Values estimated by a neural network (not calculations).

When Ag-site Nd in GaInAg₂O₄ [#164] is calculated with ML-HSE06 (remark: further charges may be stable; 4f levels left out), the E(+/0) - E_VBM is 1.73 eV.
We ran ML-r2SCAN+rVV10 with HSE06 band edges on Ni_Sn in ZrSnSi₂Se₆ [P3̄1c] (remark: further charges may be stable) and found that its E(+/0) - E_VBM is 0.02 eV.
We ran ML-r2SCAN+rVV10 with HSE06 band edges on F_O in SrCa₆O(PO₄)₄ [R3̄m] (remark: further charges may be stable) and found that its E(+/0) - E_VBM is 5.40 eV.
When Luᵢ in cubic lutetium sesquioxide is calculated with ML-r2SCAN with HSE06 band edges (remark: further charges may be stable), the E(+/0) - E_VBM is 4.99 eV.
We ran ML-r2SCAN with HSE06 band edges on Srᵢ in strontium molybdate(VI) (SrMoO₄) [P2/c] (remark: further charges may be stable) and found that its E(+/0) - E_VBM is 3.77 eV.
We ran ML-DD-RSH-CAM on V_O in LaYScAlO₆ [P1̄] (remark: further charges may be stable) and found that its E(+/0) - E_VBM is 4.98 eV.
We ran ML-r2SCAN with HSE06 band edges on Snᵢ in Ca₈Mn₄Sn₃O₁₅ [P2₁] (remark: further charges may be stable) and found that its E(+/0) - E_VBM is 1.32 eV.
When In on Cd's site in CdSe [P63mc] is calculated with ML-DD-RSH-CAM (remark: further charges may be stable), the E(+/0) - E_VBM is 2.13 eV.
When Ge-site Dy in GeSiS₄ [#82] is calculated with ML-HSE06 (remark: further charges may be stable; 4f levels left out), the E(+/0) - E_VBM is 0.67 eV.
We ran ML-HSE06 on Hᵢ in In₇GeIrO₈ [F4̄3m] (remark: further charges may be stable) and found that its E(+/0) - E_VBM is 1.43 eV.
We ran ML-r2SCAN with HSE06 band edges on Oᵢ in Ba₂CaO₃ [P3̄m1] (remark: further charges may be stable) and found that its E(+/0) - E_VBM is 0.41 eV.
We ran ML-HSE06 on Ti_Al in Sr₃Al₂As₄ [C2/c] (remark: further charges may be stable) and found that its E(+/0) - E_VBM is 0.64 eV.